Estimates, from a fitted model

Columns: ML-estimated fundamental band gap [eV]; ML-estimated bulk modulus [GPa]; ML-estimated atomic volume [Å³]
RuC2O3 (P21/m): 3.31, 19, 14.33
Cu0.7Fe0.3O: 1.43, 130, 10.88
Ho2Se3 (Pnma): 1.88, 70, 25.0
NaCs2CoCl6 (Fm-3m): 2.86, 21, 27.3
PbBr4: 2.12, 11, 36.1
AlZnGaSe4: 2.93, 48, 23.8
Ti0.5785V0.4364S2: 0.41, 49, 18.41
Al0.64In0.13B0.023Ga0.207N: 4.17, 190, 11.10
K3PW3O13: 3.37, 58, 14.84
CsP3Te2O12: 4.44, 38, 14.93
NbO5Sb: 3.55, 130, 12.23
K2HfPbS4: 1.93, 39, 25.9
Sc0.97Al0.03Br3: 3.80, 16, 30.5
CeAs2IrO8: 2.65, 90, 13.35
Co0.9Fe0.1O: 2.81, 180, 9.79
Cs0.92K0.08F: 9.59, 25, 26.7
Ge0.22Sn0.78S (Pnma): 1.26, 36, 23.7
Li2KSb: 1.49, 21, 25.6
Mg2Si0.9Ge0.1 (Fm-3m): 0.80, 55, 21.4
Ga1.6Sb0.4Se0.15: 0.79, 50, 22.6
Cs2RbScH6: 3.91, 16, 21.2
BaMn1.98Sr0.02As2: 0.83, 46, 23.4
Hf0.12Nd2Zr1.88O7 (Fd-3m): 4.79, 160, 13.83
Cu1.9Tl0.1CdGeSe4: 1.27, 63, 23.2